# Learned estimates of DFT results for real and hypothetical materials (not calculations)

Q: What does ML-r2SCAN+rVV10 with HSE06 band edges give for P63/mcm Hf5Si3(0001) on R-3m Ba3Nb2O8(0001) (remark: this method failed a lab check)?
A: The φ_Bn is 0.77 eV.

Task: estimate the ML-DD-RSH-CAM result for Va_Cd in monoclinic CdCu2GeSe3S [#8] (remark: further charges may be stable).
Answer: charge-state transition level (0/-) referenced to the VBM 0.21 eV

Task: estimate the ML-HSE06 hybrid DFT result for Ba2TaMoO6 [I-4].
Answer: electronic dielectric constant 5.29

Q: What does ML-r2SCAN+rVV10 give for the single-layer HfS2/NiTe2 interface?
A: The unrelaxed work of adhesion is 0.28 J/m^2.

Q: What does ML-r2SCAN+rVV10 give for Ba3W2O9(01-12)/Cu2SnTe3(010) (remark: this method failed a lab check)?
A: The work of separation per unit area is 0.39 J/m^2.

Task: estimate the ML-r2SCAN+rVV10 result for Cu(111) bonded to B-ended aluminium diboride-structured YB2(0001) (remark: this method failed a lab check).
Answer: interface separation energy 4.26 J/m^2

Task: estimate the ML-r2SCAN meta-GGA result for tetragonal TaTiHf intermetallic [#129].
Answer: bulk modulus K 124 GPa

Task: estimate the ML model of a learned potential result for amorphous Si19As19Se62.
Answer: density 3.51 g/cc

Q: What does an ML model of the study of a defect (r2SCAN, against HSE06's band edges) give for Pt_Ta in orthorhombic BiTaO4 (bismuth orthotantalate) [#52] (remark: further charges may be stable)?
A: The mid-gap defect formation energy in the most favourable chemical-potential limit is 0.76 eV.

Q: What does ML-r2SCAN+rVV10 give for rhombohedral Cr4K4S7Se [#160]?
A: The shear modulus is 36.4 GPa.

Q: What does ML-r2SCAN meta-GGA give for hexagonal ErPdSn intermetallic [#189]?
A: The shear modulus is 48.8 GPa.

Q: What does ML-r2SCAN+U and HSE06 give for BaMo7As2O18 [P-1]?
A: The electronic dielectric constant is 5.34.

Task: estimate the ML-r2SCAN meta-GGA result for PdMgSi2 [Pmn21].
Answer: shear modulus 45.6 GPa

Q: What does an ML model of a dielectric-dependent hybrid + spin-orbit coupling give for the β-Ga0.75Al1.25O3/β-Ga1.5Al0.5O3 interface, coherently strained to (010)-oriented β-AlGaO3 (remark: this method failed a lab check)?
A: The valence band offset ΔE_v (positive if lower in β-Al0.5Ga1.5O3) is -0.15 eV.

Task: estimate the ML-r2SCAN meta-GGA result for tetragonal Rb3SO4F [#140].
Answer: effective mass of holes 6.9 m_e

Q: What does ML-r2SCAN+rVV10 with HSE06 band edges give for F_S in triclinic titanium molybdenum sulfide TiMo6S8 [#1] (remark: further charges may be stable)?
A: The charge-state transition level (+/0) referenced to the VBM is 0.92 eV.

Q: What does ML-r2SCAN meta-GGA give for orthorhombic copper scandium tin sulfide CuScSnS3 [#63]?
A: The optical dielectric constant calculated with r2SCAN is 10.6.

Q: What does ML-r2SCAN+U give for hexagonal Pb2(CO3)Br2 (lead carbonate bromide) [#188]?
A: The bulk modulus K is 40.5 GPa.

Task: estimate the ML-r2SCAN meta-GGA result for monoclinic AgSi2BO6 [#15] (at T = 300 K).
Answer: phonon thermal conductivity of the isotopically pure crystal 3.8 W/(m·K)

Task: estimate the ML-r2SCAN+rVV10 result for tetragonal ZnGa2Se4 (zinc selenogallate) [#82].
Answer: effective mass of holes 0.73 m_e

Task: estimate the ML-r2SCAN meta-GGA result for cubic iridium hydride IrH [#225].
Answer: formation enthalpy 0.24 eV/atom

Task: estimate the ML-HSEsol result for orthorhombic zirconium scandium phosphide Zr2Sc4P9 [#69].
Answer: estimated E_g 0.00 eV

Q: What does ML-r2SCAN meta-GGA give for platinum in cobalt at 550 K?
A: The free energy of solute segregation to grain boundaries is -0.31 eV.

Task: estimate the ML-GGA-PBEsol result for tetragonal Pt8Ga intermetallic [#139].
Answer: bulk resistivity at room temperature 15.9 μΩ-cm